Surrogate-model predictions

| Compound | Method | Remark | Work of separation [J/m²] |
|---|---|---|---|
| TaP(103) grown on polar orthorhombic ZrO2(110) | surrogate r2SCAN+rVV10 | this method failed a lab check: work of separation | 1.5 |
| Cu2ZnSiS4(010) grown on SnS2(0001) | surrogate r2SCAN+rVV10 | - | 0.37 |
| TiNiSn(110) grown on ScTaO4(110) | surrogate r2SCAN+rVV10 | - | 1.29 |
| Ru7B3(0001) grown on Mo(111) | surrogate r2SCAN+rVV10 | - | 5.66 |
| BaAg5(0001) grown on NiPS3(001) | surrogate r2SCAN+rVV10 | this method failed a lab check: work of separation | 0.87 |
| R-3 MnTiO3(10-14) on P2/c Lu2WO6(101) | surrogate r2SCAN+rVV10 | - | 1.87 |
| HoTl(111) grown on NbRh3(111) | surrogate r2SCAN+rVV10 | - | 3.49 |
| CuAu3(110) grown on ZrPtGe(001) | surrogate r2SCAN+rVV10 | - | 2.86 |